the Cr(110)/ML Bi2Se3 junction was studied in ML-r²SCAN+rVV10, where its Wad (unrelaxed) equals 5.02 J m⁻².